Neural-network predictions (not calculations).

ML-r2SCAN+rVV10 gives the tetragonal Sn (101)/rock-salt NbN (100) interface (remark: this method failed a lab check) a work of separation of 1.2 J m⁻². ML-HSE06 hybrid DFT gives the (12-32) surface of BaZnSnWO6 (R3m) (from the bulk band edges) an IP of 5.9 eV.